glassy Sn$_{0.5}$In$_{0.26}$Al$_{0.24}$O$_{1.75}$ by ML-r²SCAN+rVV10 (remark: a learned potential made the glass) -> elastic modulus (E) 130 GPa
melt-quenched amorphous Fe$_{0.51}$Co$_{0.16}$Al$_{0.07}$B$_{0.26}$ by ML-DFT-r2SCAN (remark: a learned potential made the glass; the modulus is about 15% above a fully relaxed glass's) -> elastic modulus (E) 187 GPa
glassy SiMgO$_{x}$N$_{y}$ (Si:Mg = 86:14, O:N = 51:49) by ML-r²SCAN+rVV10 (remark: a learned potential made the glass) -> elastic modulus (E) 157 GPa
glassy AlNbYO$_{x}$N$_{y}$ (Al:Nb:Y = 42:35:23, O:N = 87:13) by ML-r²SCAN+rVV10 (remark: a learned potential made the glass) -> elastic modulus (E) 123 GPa
glassy Si$_{0.87}$Hf$_{0.13}$O$_{2}$ by ML-r²SCAN+rVV10 (remark: a learned potential made the glass) -> elastic modulus (E) 69 GPa
amorphous Zn38Ge23Nb23Ga16 oxide by ML-r²SCAN+rVV10 (remark: a learned potential made the glass) -> elastic modulus (E) 80 GPa
glassy As$_{0.4}$Sb$_{0.18}$P$_{0.08}$Te$_{0.34}$ by ML-r²SCAN+rVV10 (remark: a learned potential made the glass) -> elastic modulus (E) 24.2 GPa
glassy In$_{0.54}$Ga$_{0.28}$Zn$_{0.18}$O$_{1.41}$ by ML-r²SCAN+rVV10 (remark: a learned potential made the glass) -> elastic modulus (E) 107 GPa
glassy AlO$_{x}$N$_{y}$ (O:N = 72:28) by ML-r²SCAN+rVV10 (remark: a learned potential made the glass) -> elastic modulus (E) 185 GPa
glassy P$_{0.49}$S$_{0.51}$ by ML-r²SCAN+rVV10 (remark: a learned potential made the glass) -> elastic modulus (E) 14.0 GPa
glassy Bi$_{0.25}$Ge$_{0.24}$Si$_{0.08}$Se$_{0.43}$ by ML-r²SCAN+rVV10 (remark: a learned potential made the glass) -> elastic modulus (E) 25.3 GPa
amorphous Ti49B43Si8 by ML-DFT-r2SCAN (remark: a learned potential made the glass; the modulus is about 15% above a fully relaxed glass's) -> elastic modulus (E) 219 GPa